Estimates from a network trained on simulations for possibly hypothetical materials (not first-principles results).

ML-r2SCAN with HSE06 band edges predicts that Si on Cu's site in Rb4Cd3CuSi3Te8S3 (C2/c) (in the growth that favours it most) (remark: further charges may be stable) has a defect formation energy at mid-gap of 1.7 eV.
ML-r2SCAN+rVV10 with HSE06 band edges gives antisite tellurium on the bismuth sublattice (TeBi) in BiSc3Te6 (R-3m, rhombohedral) (in the growth that favours it most) (remark: further charges may be stable) a defect formation energy at mid-gap of 0.8 eV.
an ML model of the study of a defect (r2SCAN, against HSE06's band edges) gives a gallium interstitial defect (Ga_i) in Ge3SiO (P3, trigonal) (remark: further charges may be stable) a defect formation energy for a midgap Fermi level, minimized over the allowed atomic chemical potentials of 2.8 eV.
ML-r2SCAN+rVV10 with HSE06 band edges gives interstitial O in SrSe (Fm-3m) (in the growth that favours it most) (remark: further charges may be stable) a defect formation energy at mid-gap of 1.6 eV.
ML-r2SCAN+rVV10 with HSE06 band edges gives a native silicon interstitial (Si_i) in Na2ZnSiS4 (Pc, monoclinic) (in the growth that favours it most) (remark: further charges may be stable) a defect formation energy at mid-gap of 3.4 eV.
ML-r2SCAN with HSE06 band edges predicts that a hydrogen interstitial defect (H_i) in olivine-type MgAl2S4 (in the growth that favours it most) (remark: further charges may be stable) has a defect formation energy at mid-gap of 1.7 eV.
ML-r2SCAN with HSE06 band edges gives B vacancy in NaBS4O14 (P21/c) (in the growth that favours it most) (remark: further charges may be stable) a defect formation energy at mid-gap of 1.5 eV.
ML-r2SCAN with HSE06 band edges predicts that a hydrogen interstitial defect (H_i) in Ga2O3 (R-3c, rhombohedral) (in the growth that favours it most) (remark: further charges may be stable) has a defect formation energy at mid-gap of 0.5 eV.
ML-r2SCAN+rVV10 with HSE06 band edges predicts that strontium on the silver site (SrAg) in Ag2CdSnSe3S (Cm, monoclinic) (in the growth that favours it most) (remark: further charges may be stable) has a defect formation energy at mid-gap of 1.2 eV.
an ML model of the study of a defect (r2SCAN, against HSE06's band edges) gives a hydrogen interstitial defect (H_i) in Al5C3N (P63/mmc, hexagonal) (remark: further charges may be stable) a defect formation energy for a midgap Fermi level, minimized over the allowed atomic chemical potentials of 1.2 eV.
ML-r2SCAN with HSE06 band edges predicts that a native oxygen interstitial (O_i) in Ti3GeO8 (C222, orthorhombic) (in the growth that favours it most) (remark: further charges may be stable) has a defect formation energy at mid-gap of 2.8 eV.
ML-r2SCAN with HSE06 band edges predicts that a native oxygen interstitial (O_i) in Bi3Gd5O12 (I-4, tetragonal) (in the growth that favours it most) (remark: further charges may be stable) has a defect formation energy at mid-gap of -0.2 eV.
ML-r2SCAN with HSE06 band edges predicts that Mg vacancy in MgGaB6 (Cmce) (in the growth that favours it most) (remark: further charges may be stable) has a defect formation energy at mid-gap of 0.7 eV.
ML-r2SCAN with HSE06 band edges predicts that antisite phosphorus on the aluminum sublattice (PAl) in Al3O3P (R-3m, rhombohedral) (in the growth that favours it most) (remark: further charges may be stable) has a defect formation energy at mid-gap of 3.5 eV.
ML-r2SCAN+rVV10 with HSE06 band edges predicts that a zinc monovacancy (VZn) in Al3Zn4GaCu2Hg4Te16 (Imm2, orthorhombic) (in the growth that favours it most) (remark: further charges may be stable) has a defect formation energy at mid-gap of 0.7 eV.
ML-r2SCAN with HSE06 band edges gives Y on Ba's site in Ba2InTaO6 (Fm-3m) (in the growth that favours it most) (remark: further charges may be stable) a defect formation energy at mid-gap of 1.3 eV.
ML-r2SCAN with HSE06 band edges predicts that a lithium interstitial defect (Li_i) in Ta2O5 (C2/c, monoclinic) (in the growth that favours it most) (remark: further charges may be stable) has a defect formation energy at mid-gap of -1.3 eV.
ML-r2SCAN+rVV10 with HSE06 band edges predicts that a selenium monovacancy (VSe) in La3Al3TeSe8 (Ama2, orthorhombic) (in the growth that favours it most) (remark: further charges may be stable) has a defect formation energy at mid-gap of 1.5 eV.
ML-r2SCAN with HSE06 band edges predicts that oxygen on the fluorine site (OF) in BaPbF6 (R-3, rhombohedral) (in the growth that favours it most) (remark: further charges may be stable) has a defect formation energy at mid-gap of 3.2 eV.
ML-r2SCAN with HSE06 band edges gives Al on Ca's site in Ca2RuP4 (P21/c) (in the growth that favours it most) (remark: further charges may be stable) a defect formation energy at mid-gap of 1.7 eV.
ML-r2SCAN with HSE06 band edges predicts that magnesium on the indium site (MgIn) in In7AlP8 (F-43m, cubic) (in the growth that favours it most) (remark: further charges may be stable) has a defect formation energy at mid-gap of 0.3 eV.
an ML model of the study of a defect (r2SCAN, against HSE06's band edges, with one trapped carrier's self-interaction removed) predicts that a fluorine interstitial defect (F_i) in MgCd3O4 (P-43m, cubic) (remark: further charges may be stable) has a defect formation energy for a midgap Fermi level, minimized over the allowed atomic chemical potentials of 2.2 eV.
ML-r2SCAN with HSE06 band edges gives a hydrogen interstitial defect (H_i) in Sr5Mo2N7 (P-1, triclinic) (in the growth that favours it most) (remark: further charges may be stable) a defect formation energy at mid-gap of 0.9 eV.
ML-r2SCAN+rVV10 with HSE06 band edges predicts that iodine on the tellurium site (ITe) in SrTe (Fm-3m, cubic) (in the growth that favours it most) (remark: further charges may be stable) has a defect formation energy at mid-gap of -1.0 eV.